{"compound": "Co₆ZrYB₄", "space_group": "P-3m1, no. 164", "method": "ML-r2SCAN meta-GGA", "bulk resistivity at room temperature [uOhm cm]": 24.0}
{"compound": "La2Rh2In", "space_group": "P4/mbm", "method": "ML-r2SCAN meta-GGA", "bulk resistivity at room temperature [uOhm cm]": 115}
{"compound": "V5Mo4", "space_group": "I4/mmm", "method": "ML-DFT (PBEsol)", "bulk resistivity at room temperature [uOhm cm]": 11.6}
{"compound": "Ta₃AsCo", "space_group": "Cmcm, no. 63", "method": "ML-r2SCAN meta-GGA", "bulk resistivity at room temperature [uOhm cm]": 82}
{"compound": "ordered TiSn₁.₅Si₀.₅", "space_group": "R-3m, no. 166", "method": "ML-r2SCAN meta-GGA", "bulk resistivity at room temperature [uOhm cm]": 32.8}
{"compound": "Re₃V₁₅Mn₄N₁₂", "space_group": "Cm, no. 8", "method": "ML-r2SCAN meta-GGA", "bulk resistivity at room temperature [uOhm cm]": 77}
{"compound": "Ni₉La₃Si₂", "space_group": "Immm, no. 71", "method": "ML-r2SCAN meta-GGA", "bulk resistivity at room temperature [uOhm cm]": 63}
{"compound": "InCa₇N₄", "space_group": "Pbam, no. 55", "method": "ML-r2SCAN meta-GGA", "bulk resistivity at room temperature [uOhm cm]": 55}
{"compound": "HfY₂As₃P₂", "space_group": "P-3m1, no. 164", "method": "ML-DFT (PBEsol)", "bulk resistivity at room temperature [uOhm cm]": 25.7}
{"compound": "VTaTiC₂", "space_group": "R-3m, no. 166", "method": "ML-r2SCAN meta-GGA", "bulk resistivity at room temperature [uOhm cm]": 22.2}
{"compound": "Ti₃Sc₂N₄", "space_group": "C2/m, no. 12", "method": "ML-r2SCAN meta-GGA", "bulk resistivity at room temperature [uOhm cm]": 39.4}
{"compound": "CoRu₂B₂", "space_group": "Immm, no. 71", "method": "ML-r2SCAN meta-GGA", "bulk resistivity at room temperature [uOhm cm]": 25.5}
{"compound": "VTc2Si", "space_group": "C2/m", "method": "ML-r2SCAN meta-GGA", "bulk resistivity at room temperature [uOhm cm]": 26.5}
{"compound": "ScTi4N5", "space_group": "I4/m", "method": "ML-DFT (PBEsol)", "bulk resistivity at room temperature [uOhm cm]": 16.1}
{"compound": "Hf6Cr2Si2Mo3C9", "space_group": "P1", "method": "ML-PBEsol+SOC", "bulk resistivity at room temperature [uOhm cm]": 101}
{"compound": "Ga₄GeP₃", "space_group": "P-43m, no. 215", "method": "ML-r2SCAN meta-GGA", "bulk resistivity at room temperature [uOhm cm]": 29.4}